ML estimates (not simulated directly)

At the ML-DFT (r2SCAN) level, intermetallic MoPd6In [P4/mmm] shows a mean field temperature of 244 K.

According to ML-DFT (r2SCAN), C1 O1 Pt1 Sc2 Ta1 [P3m1] has a highest plasma frequency of 4.13 eV.

At the ML-r2SCAN+rVV10 level, amorphous Ba52Nb43Ta5 oxide (remark: a learned potential made the glass) shows a mean coordination of the cations of 6.39.

According to ML-DFT (r2SCAN), intermetallic SrNi2PdGa4 [R-3m] has a reflectance (450 nm) of 40.5 %.